A fitted model's guesses (not calculations).

When a-Hf–Al–O–N (25.1 at.% Hf, 13.5 at.% Al, 42.9 at.% O and 18.4 at.% N) is calculated with ML-r2SCAN+rVV10 (remark: a learned potential made the glass), the formation energy is -2.93 eV/atom. We ran ML-r2SCAN on Nb3Os/amorphous SiO2 (remark: a learned potential made the glass) and found that its unrelaxed work of separation is 2.18 J/m². We ran ML-r2SCAN on the (11-2) Hf1 O6 Ti2 surface in C2/c and found that its surface energy is 1.04 J/m². We ran ML-r2SCAN on P3 Pr3 Sm1 in Fm-3m and found that its plasma frequency is 3.19 eV. When a-Hf17.7Zr14Si1.7O66.7 is calculated with ML-r2SCAN with HSE06's shift (remark: a learned potential made the glass; this method failed a lab check), the predicted Tauc gap is 5.26 eV. We ran ML-r2SCAN on I1 Ir1 O6 Rb1 in P312 and found that its electron effective mass is 9.0 electron masses. We ran ML-r2SCAN+rVV10 on amorphous W92Si8 oxide (remark: a learned potential made the glass) and found that its Young's modulus is 39.3 GPa. We ran ML-r2SCAN+rVV10 with HSE06 band edges on KF(100) on AgAlS2(110) and found that its valence offset (film less substrate) is -2.60 eV. When SrTiO3(100) on monoclinic Al2O3(100) is calculated with ML-r2SCAN+rVV10 (remark: this method failed a lab check), the work of separation is 1.87 J/m². When a-CoSiB (atomic ratio Co:Si:B = 23:70:7) is calculated with ML-r2SCAN (remark: a learned potential made the glass), the density is 4.64 g/cm³. When a CdS0.375Se0.5625Te0.0625/InxAl1−xAs (x = 0.3125) heterostructure (substrate: In0.375Al0.625As(001)) is calculated with ML-HSE06 + spin-orbit coupling (remark: this method failed a lab check), the electron barrier from the first layer into the second is 0.98 eV. When Sc2 Te5 V1 in P-1 is calculated with ML-r2SCAN+rVV10, the formation energy is -1.04 eV per atom.